Estimated by a model fitted to DFT

crystal; symmetry; case; method; result
beta-Si3N4; P63/m; substitutional C on the Si site adjacent to the Zr_Si substitutional defect; ML-HSE06; energy lowering upon pairing, C_Si(-2) + Zr_Si(0) → C_Si–Zr_Si(-2) 1.83 eV
3C-SiC; F-43m; Sb substituting for Si adjacent to a single S atom replacing Si; ML-predicted HSE06; binding energy (positive if they attract) (between neutral defects) 0.31 eV
In0.5Ga0.5As, with In and Ga in alternate (001) planes (the real alloy is mostly random); -; As occupying one In site paired with Zr substituting for In at nearest-neighbour distance; ML-predicted HSE06; neutral complex dissociation energy 0.22 eV
rutile SnO2; -; Lu_Sn-C_i complex; ML-HSE06; energy gain upon Lu_Sn(-1) + C_i(+2) → Lu_Sn–C_i(+1) 1.42 eV
monoclinic ZrO2; P21/c; complex of P occupying one O site and one La atom in place of a host Zr atom at nearest-neighbour separation; estimated HSE06; E_B (neutral) 2.66 eV
C; Fd-3m; B_C-Cr_i complex; surrogate HSE06; binding energy (positive if they attract) (Fermi level at mid-gap) 1.95 eV
zinc-blende AlAs; F-43m; molybdenum on the aluminum site paired with an antimony atom occupying an aluminum site; estimated HSE06; binding energy when E_F lies at mid-gap 0.25 eV
diamond-cubic Ge; Fd-3m; Sb on Ge's site next to vanadium (V, which isn't a vacancy) on Ge's site; ML-estimated HSE06; association energy for neutral pair from neutral constituents (positive if bound) 1.34 eV
zinc-blende SiGe; -; Al on Si's site next to C on Ge's site, an ordered alloy; surrogate HSE06; defect-pair binding energy for Al_Si(-1) + C_Ge(0) → Al_Si–C_Ge(-1) 0.49 eV
anatase TiO2; -; C at a site normally held by O and the O vacancy side by side; surrogate HSE06; binding energy evaluated at mid-gap -0.73 eV
HfZrO4; Pc; Cd_Hf substitutional defect as a nearest neighbour of the W_Hf substitutional defect, an ordered alloy; estimated HSE06; pair binding energy at total charge +3 0.07 eV
argutite (GeO2); -; Ge vacancy beside Fe at a Ge site; surrogate HSE06; binding energy of the pair in charge state +1 0.96 eV
rhombohedral LaAlO3; R-3c; F on O's site next to Li on La's site; ML-estimated HSE06; binding energy (positive if they attract) (Fermi level at mid-gap) 0.61 eV
monoclinic HfO2; -; complex of a single Be interstitial and the Hf monovacancy at nearest-neighbour separation; surrogate HSE06; neutral-state association energy 8.09 eV
α-quartz SiO2; -; C on the Si sublattice paired with the Li_i defect at nearest-neighbour distance; surrogate HSE06; binding energy associated with C_Si(0) + Li_i(0) → C_Si–Li_i(0) 1.89 eV
alpha-Al2O3; R-3c; substitutional Fe on the Al site adjacent to F at a site normally held by O; ML-predicted HSE06; fixed-charge binding energy for F_O(+1) + Fe_Al(-2) → F_O–Fe_Al(-1) 1.58 eV
zinc-blende CdTe; -; nearest-neighbor pair of yttrium replacing a cadmium atom and a lanthanum atom occupying a cadmium site; ML-estimated HSE06; stabilization energy of the pair in La_Cd(+1) + Y_Cd(+1) → La_Cd–Y_Cd(+2) -0.24 eV
B4 ZnO; -; extra, interstitial Mn atom beside a H atom at an interstitial site; ML-predicted HSE06; charge-conserving binding energy for H_i(+1) + Mn_i(+2) → H_i–Mn_i(+3) -0.74 eV
hexagonal BN; -; missing B atom beside a Mg_B substitution; ML-predicted HSE06; binding energy (attraction positive) for Mg_B(0) + v_B(-1) → Mg_B–v_B(-1) 3.23 eV
A-type La2O3; -; N-on-O substitution with Ag at a site normally held by La as its nearest neighbour; ML-predicted HSE06; binding energy (positive if they attract) (Ag_La(-2) + N_O(+2) → Ag_La–N_O(0)) 1.48 eV
InGaZnO4; P2/m; Ba at a site normally held by Ga and interstitial Ga on neighbouring sites, an ordered alloy; estimated HSE06; pair binding energy (Ba_Ga(-1) + Ga_i(+3) → Ba_Ga–Ga_i(+2)) 1.94 eV
silicon; -; Se on the Si sublattice directly beside one Mn atom in an interstitial position; estimated HSE06; binding energy (positive if they attract) (Se_Si(0) + Mn_i(+1) → Se_Si–Mn_i(+1)) 1.14 eV
bixbyite In2O3; Ia-3; nearest-neighbor pair of a V_In vacancy and a vacant In site; surrogate HSE06; binding energy (positive if they attract) (v_In(+1) + v_In(+1) → v_In–v_In(+2)) 1.19 eV
β-Ga2O3; -; Li at a site normally held by Ga next to W substituting for Ga; surrogate HSE06; binding energy (Fermi level at the conduction band's bottom) 0.4 eV
2H-WSe2; P6_3/mmc; pair made of a Cl-on-Se substitution and vanadium in an interstitial position; ML-DFT-HSE06; complex binding energy (positive if bound) for Cl_Se⁺ + vanadium_i²⁺ ⇌ (Cl_Se-vanadium_i)³⁺ -0.74 eV
fluorite CaF2; -; Cd substituting for Ca and Nb substituting for Ca on neighbouring sites; ML-estimated HSE06; binding energy (positive if they attract) (Cd_Ca(-1) + Nb_Ca(0) → Cd_Ca–Nb_Ca(-1)) 0.87 eV
rock-salt MgO; -; Zr-on-Mg substitution and In substituting for Mg side by side; surrogate HSE06; binding energy of the pair in charge state +3 -0.83 eV
zinc-blende GaAs; -; Ti on the Ga site beside Sc substituting for Ga; ML-HSE06; energy released by the reaction Sc_Ga(0) + Ti_Ga(0) → Sc_Ga–Ti_Ga(0) 0.04 eV
2H-MoS2; P63/mmc; interstitial C next to interstitial Cu; ML-HSE06; stabilization energy of the pair in C_i(0) + Cu_i(+1) → C_i–Cu_i(+1) 0.79 eV
2H-AlN; -; Be on Al's site next to Nb on Al's site; estimated HSE06; binding energy (positive if they attract) (Fermi level at mid-gap) 1.25 eV
wurtzite GaN; -; P on N's site next to Sn on Ga's site; ML-predicted HSE06; binding energy of the pair in charge state +1 -0.06 eV
cubic InP; F-43m; Se_P-Ti_In pair; estimated HSE06; complex binding energy, Se_P(+1) + Ti_In(0) → Se_P–Ti_In(+1) 0.11 eV